Machine-learning estimates, not calculations

According to surrogate r2SCAN+rVV10, rock-salt MgO(100) on a rhombohedral TlBiS2(10-14) substrate has a separation work of 0.47 J m-2.

At the surrogate r2SCAN+rVV10 level, Mn5Si3-type Y5Si3(0001) on a rhombohedral Bi2Se3(0001) substrate (remark: this method failed a lab check: work of separation) shows a separation work of 2.23 J m-2.

According to surrogate r2SCAN+rVV10, Pm-3m TbZn(110) on I4/mcm Hf2Si(211) has a separation work of 2.72 J m-2.

At the surrogate r2SCAN+rVV10 level, monoclinic NbSb2(20-1) on a rhombohedral RbTmS2(10-14) substrate (remark: this method failed a lab check: work of separation) shows a separation work of 0.56 J m-2.

At the surrogate r2SCAN+rVV10 level, monoclinic Nb6C5(021) on a hexagonal WC(10-11) substrate shows a separation work of 3.63 J m-2.

At the surrogate r2SCAN+rVV10 level, cubic TiC(100) on a sodalite-type Ca4Al6O13(100) substrate (remark: this method failed a lab check: work of separation) shows a separation work of 1.66 J m-2.

At the surrogate r2SCAN+rVV10 level, tetragonal NbAs(103) on a cubic Ni3Ge(110) substrate shows a separation work of 3.34 J m-2.

At the surrogate r2SCAN+rVV10 level, C15 YRh2(100) on a cubic MgS(100) substrate (remark: this method failed a lab check: work of separation) shows a separation work of 1.43 J m-2.

According to surrogate r2SCAN+rVV10, hexagonal YCu5(0001) on a cubic MgS(100) substrate (remark: this method failed a lab check: work of separation) has a separation work of 1.05 J m-2.

According to surrogate r2SCAN+rVV10, Ni(001) bonded to ZrC(001) (remark: this method has passed no lab check, and failed one on pairs that react) has an ideal work of separation (W_sep) of 3.34 J m-2.

According to surrogate r2SCAN+rVV10, orthorhombic TiSi(001) on an orthorhombic Ba2ZnAs2(110) substrate (remark: this method failed a lab check: work of separation) has a separation work of 1.11 J m-2.

At the surrogate r2SCAN+rVV10 level, CsCl-type HoHg(100) on a tetragonal BaWO4(001) substrate (remark: this method failed a lab check: work of separation) shows a separation work of 1.61 J m-2.

At the surrogate r2SCAN+rVV10 level, tetragonal TiAl(101) on a β′-NbRu(101) substrate shows a separation work of 4.22 J m-2.

At the surrogate r2SCAN+rVV10 level, TiAl(101) bonded to Pd2Si(10−11) (remark: this method has passed no lab check, and failed one on pairs that react) shows an ideal work of separation (W_sep) of 3.2 J m-2.

According to surrogate r2SCAN+rVV10, orthorhombic Mo2C(111) on a hexagonal CdS(11-20) substrate (remark: this method failed a lab check: work of separation) has a separation work of 2 J m-2.

At the surrogate r2SCAN+rVV10 level, C40 TaGe2(10-10) on an ε-Cu15Si4(110) substrate shows a separation work of 3.2 J m-2.

According to surrogate r2SCAN+rVV10, rhombohedral PtTe(0001) on a trigonal Li2ZrF6(10-10) substrate (remark: this method failed a lab check: work of separation) has a separation work of 0.19 J m-2.

According to surrogate r2SCAN+rVV10, Im-3m Li(100) on Cmc21 Ca3Ti2O7(100) (remark: this method failed a lab check: work of separation) has a separation work of 1.05 J m-2.

At the surrogate r2SCAN+rVV10 level, cubic MgAu(110) on a cubic TmMg(100) substrate shows a separation work of 2.26 J m-2.

According to surrogate r2SCAN+rVV10, hexagonal Co(10-10) on a cubic RuAl(100) substrate has a separation work of 4.41 J m-2.

According to surrogate r2SCAN+rVV10, orthorhombic Ti6Ge5(110) on a tetragonal FePt(001) substrate has a separation work of 4.92 J m-2.

According to surrogate r2SCAN+rVV10, Cd(0001) bonded to PtCoO2(11−20) (remark: this method has passed no lab check, and failed one on pairs that react) has an ideal work of separation (W_sep) of 1.79 J m-2.

According to surrogate r2SCAN+rVV10, cubic TiIr3(110) on a rhombohedral NaInSe2(01-12) substrate (remark: this method failed a lab check: work of separation) has a separation work of 2.21 J m-2.